# Properties predicted by machine learning for real and hypothetical materials (not simulated directly)

Calculations on the (100) surface of La₂CuAlO₆ (P2₁/c, No. 14) with ML-r2SCAN+U yield a γ_surf of 1.46 J/m2. Calculations on the Pt(110)/1L-PbI₂ contact with ML-r2SCAN+rVV10 yield an unrelaxed separation energy per unit area of 1.36 J/m2. With ML-r2SCAN meta-GGA, we obtain for the (102) surface of Cu₃AlSb₄ (I4̄2m, No. 121) a γ_surf of 0.52 J/m2. With ML-r2SCAN meta-GGA, we obtain for PrMnGe2 (P21/m) a modulus of elasticity in shear of 43.3 GPa. Calculations on the PdBi₂/1L-MoSSe (Se side down) contact with ML-r2SCAN+rVV10 yield an unrelaxed separation energy per unit area of 0.35 J/m2. Calculations on Ta₄IrC₂ (I4/mmm, No. 139) with ML-DFT (PBEsol) yield a modulus of elasticity in shear of 127 GPa. With an ML model of a dielectric-dependent hybrid with spin–orbit coupling, we obtain for the β-Al₁.₂₅In₀.₂₅Ga₀.₅O₃/β-In₀.₂₅Al₀.₇₅GaO₃ heterojunction on a (001) β-Al₁.₂₅Ga₀.₇₅O₃ substrate (remark: this method failed a lab check) a valence band offset ΔE_v (positive if lower in β-Al₀.₇₅In₀.₂₅GaO₃) of -0.19 eV. With ML-r2SCAN meta-GGA, we obtain for V6TaRh (Cmmm) a modulus of elasticity in shear of 57 GPa. With ML-r2SCAN+rVV10 with HSE06 band edges, we obtain for V₈N(110) on ScPdSb(100) (remark: this method failed a lab check) an n-type SBH of 0.47 eV. With ML-r2SCAN meta-GGA, we obtain for the (112) surface of NaHg₂ (Imma, No. 74) a workfunction of 3.32 eV. With ML-r2SCAN+rVV10 with HSE06 band edges, we obtain for Pm-3m VRh3(100) on P-3m1 SrMg2Sb2(10-11) (remark: this method failed a lab check) an n-type SBH of 0.32 eV. Calculations on Cr₂Ge (P31m, No. 157) with ML-r2SCAN, quasi-harmonic to first order yield a r²SCAN orientation-averaged coefficient of linear thermal expansion at 300 K of 16.9 ×10⁻⁶ K⁻¹. Calculations on antisite P on the B sublattice in B₄Sb₃P (Pmm2, No. 25) with ML-DD-RSH-CAM (remark: further charges may be stable) yield a donor level (+/0) above E_v of 0.67 eV. With ML-r2SCAN+rVV10 with HSE06 band edges, we obtain for Se vacancy in As2Te2Se (R-3m) (in the growth that favours it most) (remark: further charges may be stable) a formation energy with the Fermi level at midgap of 1.06 eV. Calculations on the (01-15) surface of LaCo2Al (R-3m) with ML-r2SCAN meta-GGA yield a workfunction of 3.33 eV. With ML-r2SCAN and r2SCAN+rVV10, we obtain for lead oxalate (P1̄, No. 2) an ε_∞ of 3.53.